Surrogate-model predictions

| crystal | theory | remark | work of separation W$_{sep}$ [J m-2] |
|---|---|---|---|
| film of BeS(111)B on Cs2PtCl6(111) | ML-predicted r2SCAN+rVV10 | - | 0.39 |
| tetragonal Pb$_2$ZrTiO$_6$ (100) [perovskite (110)] on top of tetragonal SnO$_2$ (100) | ML-predicted r2SCAN+rVV10 | - | 2.3 |
| CsCl-type LiTl (111) on top of cubic FeNi$_3$ (111) | ML-predicted r2SCAN+rVV10 | - | 2.24 |
| hexagonal Zr (0001) on top of hexagonal CdS (10$\bar{1}$0) | ML-predicted r2SCAN+rVV10 | this method failed a lab check: work of separation | 2.32 |
| tetragonal NiF$_2$ (110) on top of β-Ag$_2$MoO$_4$ (110) | ML-predicted r2SCAN+rVV10 | - | 0.71 |
| Pm-3n Mo3Ga(110) on P21/m HfTe3(001) | ML-predicted r2SCAN+rVV10 | - | 2.32 |
| tetragonal TaO$_2$ (110) on top of cubic YSe (100) | ML-predicted r2SCAN+rVV10 | - | 1.41 |
| chalcopyrite CaGeN$_2$ (001) on top of orthorhombic PdS$_2$ (001) | ML-predicted r2SCAN+rVV10 | - | 1.46 |
| I4/mcm Zr2Si(001) on P63/mmc LiO(10-12) | ML-predicted r2SCAN+rVV10 | this method failed a lab check: work of separation | 8.34 |
| Mo (110) on a fluorite-type ThO$_2$ (111) substrate | ML-predicted r2SCAN+rVV10 | this method failed a lab check: a work of adhesion's change between two substrates | 1.48 |
| tetragonal Ti$_5$Te$_4$ (110) on top of tetragonal HfO$_2$ (001) | ML-predicted r2SCAN+rVV10 | this method failed a lab check: work of separation | 1.02 |
| Pnma Cr3C(001) on P4/mmm CuAu(110) | ML-predicted r2SCAN+rVV10 | - | 3.9 |
| C15 MgCu$_2$ (111) on top of cubic NiMnSb (100) | ML-predicted r2SCAN+rVV10 | - | 2.88 |
| P-62m CaAgAs(10-10) on Pmn21 Cu2MgSiS4(010) | ML-predicted r2SCAN+rVV10 | - | 0.89 |
| cubic LaNi$_2$ (100) on top of C15 ZrW$_2$ (100) | ML-predicted r2SCAN+rVV10 | - | 4.51 |
| hexagonal Ti (10$\bar{1}$1) on top of trigonal TiSe$_2$ (0001) | ML-predicted r2SCAN+rVV10 | - | 2.71 |